# Output of a DFT surrogate (not calculations)

We ran ML-DFT (r2SCAN) on monoclinic GaNi2Co5 (space group P2/c, No. 13) and found that its ωp is 5.2 eV. We ran ML-DFT (r2SCAN) on tetragonal Pt9RuMo2Y12 (space group P4/mmm, No. 123) and found that its ωp is 4.2 eV. We ran ML-DFT (r2SCAN) on BiZnF6 (space group R-3) and found that its ωp is 2.0 eV. We ran ML-r²SCAN+rVV10 on monoclinic La2Ba2Sb (space group C2/c, No. 15) and found that its ωp is 1.4 eV. When BaMgZn2Pt3Au11 (space group P6/mmm) is calculated with ML-DFT (r2SCAN), the ωp is 4.9 eV. We ran ML-DFT (r2SCAN) on orthorhombic Ni2MgY2 (space group Cmmm, No. 65) and found that its ωp is 4.1 eV. We ran ML-DFT (r2SCAN) on Co3Ni2Ir6 (space group P-1) and found that its ωp is 3.4 eV. We ran ML-DFT (r2SCAN) on monoclinic ZnAlZr2 (space group P21/m, No. 11) and found that its ωp is 3.7 eV. When Mg2Au3Zn2 (space group C2/m) is calculated with ML-DFT (r2SCAN), the ωp is 7.1 eV. When cubic Bi2Pt3S2 (space group I213, No. 199) is calculated with ML-DFT (r2SCAN), the ωp is 3.1 eV. We ran ML-r²SCAN+rVV10 on orthorhombic IrBi2O6 (space group Pbca, No. 61) and found that its ωp is 1.0 eV. When tetragonal AgMnGa2 (space group P4/mmm, No. 123) is calculated with ML-DFT (r2SCAN), the ωp is 6.0 eV. When tetragonal Ni12Fe3W (space group P4/mmm, No. 123) is calculated with ML-DFT (r2SCAN), the ωp is 2.7 eV. When hexagonal Be5CuHf3 (space group P-62m, No. 189) is calculated with ML-DFT (r2SCAN), the ωp is 3.8 eV. We ran ML-DFT (r2SCAN) on rhombohedral FeRu3Ta2 (space group R-3m, No. 166) and found that its ωp is 2.8 eV. We ran ML-DFT (r2SCAN) on orthorhombic Cu3NiSc (space group Cmmm, No. 65) and found that its ωp is 4.5 eV. We ran ML-DFT (r2SCAN) on Sr2Pt2In (space group Immm) and found that its ωp is 4.2 eV. When orthorhombic Sn4Ag4Mg3 (space group Immm, No. 71) is calculated with ML-DFT (r2SCAN), the ωp is 5.2 eV. When orthorhombic Au2MoNb2ScHf (space group Pmn21, No. 31) is calculated with ML-DFT (r2SCAN), the ωp is 3.3 eV. When Sc3ZnNi2Ru15 (space group P4/mmm) is calculated with ML-DFT (r2SCAN), the ωp is 3.9 eV. When tetragonal Rh4AlZr2Y (space group P4/mmm, No. 123) is calculated with ML-DFT (r2SCAN), the ωp is 4.5 eV. We ran ML-DFT (r2SCAN) on tetragonal Y8Pt4Mg (space group I4/mmm, No. 139) and found that its ωp is 2.2 eV. We ran ML-DFT (r2SCAN) on Ta8Mn5RuRh3 (space group Cmme) and found that its ωp is 3.2 eV. When Zr5Cu3 (space group P4/mmm) is calculated with ML-DFT (r2SCAN), the ωp is 3.5 eV.